Estimates for ideal, clean interfaces

{"formula": "Fd-3m HfMo2(111) on Fm-3m HoS(100)", "xc": "ML-r²SCAN+rVV10", "work of separation [J m-2]": 2.5}
{"formula": "P42/mnm TiO2(100) grown on R3c BiAlO3(11-20)", "xc": "ML-r²SCAN+rVV10", "work of separation [J m-2]": 2.3}